Neural-network predictions for known or invented materials.

## Cs$_{2}$LiZn$_{2}$InI$_{8}$ [P-1, #2]
ML-HSE06 results
index of refraction (n): 1.97

## C12H8IN3OS [P-1]
ML-r²SCAN+rVV10 shifted to the HSE06 gap results
ideal PCE at 0.5 μm absorber thickness (direct transitions only): 2.0 %

## NaMgSb [P4/nmm, #129]
ML-r²SCAN and r²SCAN+rVV10 results
sub-bandgap reflectance: 0.223

## AlRh$_{5}$Cu$_{2}$ [I4/mmm, #139]
ML-r2SCAN results
spin polarization of the current: 5 %